Surrogate-model predictions

{"formula": "Pd(111)/Ti-terminated Ti3SiC2(0001) (312 MAX type) interface", "xc": "ML-predicted r²SCAN+rVV10", "remark": "this method has passed no lab check, and failed one on pairs that react", "work of separation [J/m²]": 5.64}
{"formula": "orthorhombic Al4CO4(010) with a hexagonal NiAs(10-11) overlayer", "xc": "ML-predicted r²SCAN+rVV10", "remark": "this method failed a lab check: work of separation", "work of separation [J/m²]": 0.95}
{"formula": "orthorhombic perovskite NaMgF3(010) with a rhombohedral CaCN2(01-12) overlayer", "xc": "ML-predicted r²SCAN+rVV10", "work of separation [J/m²]": 0.87}
{"formula": "triclinic In4Sn3O12(001) with a hexagonal NiAs(10-10) overlayer", "xc": "ML-predicted r²SCAN+rVV10", "remark": "this method failed a lab check: work of separation", "work of separation [J/m²]": 0.9}
{"formula": "Im-3m Cr(100) on Pm-3m LaB6(111)", "xc": "ML-predicted r²SCAN+rVV10", "work of separation [J/m²]": 2.07}
{"formula": "Pm-3m TiRu(110) on P21/m ZrS3(001)", "xc": "ML-predicted r²SCAN+rVV10", "remark": "this method failed a lab check: work of separation", "work of separation [J/m²]": 3.04}
{"formula": "orthorhombic Li2PdO2(001) with an orthorhombic Ba3P4(010) overlayer", "xc": "ML-predicted r²SCAN+rVV10", "work of separation [J/m²]": 0.73}
{"formula": "NaCl-type TmN(100) with a tetragonal SrO2(001) overlayer", "xc": "ML-predicted r²SCAN+rVV10", "work of separation [J/m²]": 1.66}
{"formula": "orthorhombic VB(010) with a bcc Cr(100) overlayer", "xc": "ML-predicted r²SCAN+rVV10", "work of separation [J/m²]": 6.68}
{"formula": "ferroelectric orthorhombic HfO2(210) with a B2 HoHg(110) overlayer", "xc": "ML-predicted r²SCAN+rVV10", "remark": "this method failed a lab check: work of separation", "work of separation [J/m²]": 1.97}
{"formula": "Pm-3m YbIn(110) on F-43m HfPdSn(100)", "xc": "ML-predicted r²SCAN+rVV10", "remark": "this method failed a lab check: work of separation", "work of separation [J/m²]": 2.16}
{"formula": "Pm-3m ScPt(110) on Fm-3m NaH(100)", "xc": "ML-predicted r²SCAN+rVV10", "remark": "this method failed a lab check: work of separation", "work of separation [J/m²]": 0.69}
{"formula": "Pm-3m YMg(111) on I4/mcm TiSb2(112)", "xc": "ML-predicted r²SCAN+rVV10", "work of separation [J/m²]": 2.61}
{"formula": "I4/mcm CuAl2(101) on Im-3m Na(110)", "xc": "ML-predicted r²SCAN+rVV10", "work of separation [J/m²]": 1.2}
{"formula": "pyrochlore Lu2Sn2O7(110) with a cubic TmAu(100) overlayer", "xc": "ML-predicted r²SCAN+rVV10", "remark": "this method failed a lab check: work of separation", "work of separation [J/m²]": 3.35}
{"formula": "P63/mmc Be(0001) on Cmce CoGe2(111)", "xc": "ML-predicted r²SCAN+rVV10", "work of separation [J/m²]": 2.38}
{"formula": "FeSi-type PdGa(111) with a tetragonal NbP(101) overlayer", "xc": "ML-predicted r²SCAN+rVV10", "work of separation [J/m²]": 3.05}
{"formula": "trigonal CaMg2N2(0001) with a hexagonal GaN(0001)A overlayer", "xc": "ML-predicted r²SCAN+rVV10", "work of separation [J/m²]": 1.9}
{"formula": "P-3m1 MgI2(01-11) on F-43m GaAs(110)", "xc": "ML-predicted r²SCAN+rVV10", "work of separation [J/m²]": 0.33}
{"formula": "cubic BN(110) with a tetragonal BaWO4(112) overlayer", "xc": "ML-predicted r²SCAN+rVV10", "work of separation [J/m²]": 1.11}
{"formula": "cubic Y2Ti2O7(110) with a cubic Nb3Al2C(110) overlayer", "xc": "ML-predicted r²SCAN+rVV10", "remark": "this method failed a lab check: work of separation", "work of separation [J/m²]": 1.79}
{"formula": "cubic BeS(100) with a triclinic HfZrO4(101) [baddeleyite (-101)] overlayer", "xc": "ML-predicted r²SCAN+rVV10", "work of separation [J/m²]": 1.84}
{"formula": "trigonal Ni2In3(10-10) with an orthorhombic YGe(010) overlayer", "xc": "ML-predicted r²SCAN+rVV10", "work of separation [J/m²]": 2.67}
{"formula": "cubic TiRu(110) with a cubic LaRh2(100) overlayer", "xc": "ML-predicted r²SCAN+rVV10", "work of separation [J/m²]": 3.71}
{"formula": "hexagonal close-packed Lu(10-10) with a tetragonal TaP(103) overlayer", "xc": "ML-predicted r²SCAN+rVV10", "work of separation [J/m²]": 3.45}
{"formula": "R-3c LaAlO3(11-20) on R-3m RbHoO2(10-14)", "xc": "ML-predicted r²SCAN+rVV10", "work of separation [J/m²]": 1.09}
{"formula": "orthorhombic TaNi3(010) with a D0a Cu3Al(100) overlayer", "xc": "ML-predicted r²SCAN+rVV10", "work of separation [J/m²]": 3.98}
{"formula": "α-Al(100) with a body-centered cubic V(100) overlayer", "xc": "ML-predicted r²SCAN+rVV10", "work of separation [J/m²]": 3.78}
{"formula": "TiAl(101)/MoO2(010) (tugarinovite type) interface", "xc": "ML-predicted r²SCAN+rVV10", "remark": "this method has passed no lab check, and failed one on pairs that react", "work of separation [J/m²]": 3.61}
{"formula": "cation-ordered rock-salt Li3NbO4(100) with an orthorhombic PtGeSe(010) overlayer", "xc": "ML-predicted r²SCAN+rVV10", "work of separation [J/m²]": 0.4}
{"formula": "orthorhombic BaBr2(001) with a body-centered cubic Mo(110) overlayer", "xc": "ML-predicted r²SCAN+rVV10", "remark": "this method failed a lab check: work of separation", "work of separation [J/m²]": 0.77}
{"formula": "cubic NaCl(100) with a cubic RuAl(100) overlayer", "xc": "ML-predicted r²SCAN+rVV10", "remark": "this method failed a lab check: work of separation", "work of separation [J/m²]": 0.88}